Surrogate-model predictions:

With ML-DFT-r2SCAN, we obtain for Zr2Sc3Nb6Si8Ge2 in P31m, trigonal an interband imaginary permittivity ε″ at 2 eV of 21.0.